formula  space group  case  functional  remark  result
Be2GaVN4  I-42m  temperature: 300  ML-r2SCAN  -  r2SCAN-BTE orientationally averaged lattice thermal conductivity at 300 K in the isotopically pure limit 65 W/m·K
C5H3Br2N  Pnma  -  ML-r2SCAN  -  ε(0) 4.15
Y2Co2C3  C2/m  -  ML-r2SCAN  -  compression modulus 146 GPa
bilayer Nb2NiS6  -  -  ML-r2SCAN+rVV10  this method failed a lab check  separation energy per unit area 0.340 J/m2
Zn2Ba2S6  C2/m  -  ML-r2SCAN and r2SCAN+rVV10  -  ion-clamped dielectric constant 5.22
Hg3BeS4  I-42m  Hg migration by the interstitial mechanism, charge: 2, path: the easiest  ML-HSE06 on a learned potential's paths  -  E_mig 0.41 eV
Li3VSe4  P-43m  -  ML-r2SCAN and r2SCAN+rVV10  -  ion-clamped dielectric constant 3.77
VPd2Te3 in bilayer form  -  -  ML-r2SCAN+rVV10  this method failed a lab check  separation energy per unit area 0.427 J/m2
B-terminated ZrB2(0001) with a CuPd(110) overlayer  -  -  ML-r2SCAN+rVV10  this method failed a lab check  interface separation energy 4.35 J/m2
cubic RbAu(110) on top of perovskite YScO3(001)  -  -  ML-r2SCAN+rVV10 with HSE06 band edges  -  Ev(RbAu) - Ev(YScO3) 2.01 eV
K23Sc4Be2Ag  Fm-3m  -  ML-r2SCAN, quasi-harmonic to first order  -  average linear CTE at 300 K (r2SCAN) 30.3 ppm/°C
NaCuZrSe3  Pnma  (013) face  ML-r2SCAN+rVV10  -  E_surf 0.50 J/m2
BaIr2O5  P21/c  -  ML-r2SCAN  -  formation enthalpy -1.48 eV/atom
non-crystalline (Nb2O5)0.37(ZrO2)0.384(HfO2)0.247  -  -  ML-r2SCAN  a learned potential made the glass  low-frequency dielectric constant 22.0
monolayer PbI2 on Au(100)  -  -  ML-r2SCAN+rVV10  -  energy per unit area to separate the interface into unrelaxed slabs 0.44 J/m2
orthorhombic Ag5SbS4(010) on top of chalcopyrite CaGeN2(110)  -  -  ML-r2SCAN+rVV10 with HSE06 band edges  -  Ev(Ag5SbS4) - Ev(CaGeN2) 0.65 eV
Na5AgBr6  C2/m  -  ML-r2SCAN+rVV10  -  effective hole mass 3.17 m₀
MgZr9Zn3As6  Imm2  (010) surface  ML-RPBE  -  DFT-RPBE adsorption energy E_ads of N -1.17 eV
δ-NbN(100) on a hexagonal MoTe2(0001) substrate, fit 2  -  -  ML-r2SCAN+rVV10  this method failed a lab check  work of separation per unit area 0.82 J/m2
MgF2(110) with an Ir(111) overlayer  -  -  ML-r2SCAN+rVV10 with HSE06 band edges  -  Schottky barrier Φn 3.59 eV
In2GeSe  I-42d  -  ML-HSE06, on the structure from r2SCAN+rVV10  -  high-frequency dielectric constant (HSE06) 12.1
non-crystalline (TiO2)0.827(Al2O3)0.117(BaO)0.056  -  -  ML-r2SCAN  a learned potential made the glass  low-frequency dielectric constant 23.5
AgMgAsO4  I-4  -  ML-r2SCAN  -  predicted electronic band gap 2.16 eV
amorphous Ti52S30La18 oxynitride with 40% N  -  -  ML-r2SCAN  a learned potential made the glass  predicted bandgap with tail states 1.99 eV
Pb3Pt on amorphous ZrO2 with 2 O/nm² between them  -  -  ML-r2SCAN  a learned potential made the glass; this method failed a lab check  effective gate work function φm,eff 4.47 eV
Ca4Eu8Zn3Ga  P4/mmm  -  ML-r2SCAN  -  mean linear CTE at 300 K 17.6 ppm/°C
Ga18AsN3O25  P3121  -  ML-HSEsol  -  predicted electronic band gap 3.26 eV
tin(II) sulfide (SnS)  Cmce  (101) face  ML-r2SCAN+rVV10  -  IP 4.94 eV
silver thioarsenate (Ag3AsS4)  Pmn21  scandium interstitial defect (Sc_{i})  an ML model of the study of a defect (r2SCAN, against HSE06's band edges)  further charges may be stable  defect formation energy at mid-gap under the most favorable growth conditions 2.72 eV
Ti7NbN8  Fm-3m  neutral titanium-site vacancy (VTi), Ti-rich limit  ML-r2SCAN  -  defect formation energy 2.42 eV
P63/mmc Al5C3N(0001) on Fmmm Rb2P3(111)  -  -  ML-r2SCAN+rVV10  this method failed a lab check  work of separation per unit area 0.35 J/m2
Ti15WS32  R-3m  (01-18) face  ML-PBEsol  -  vacuum work function 5.55 eV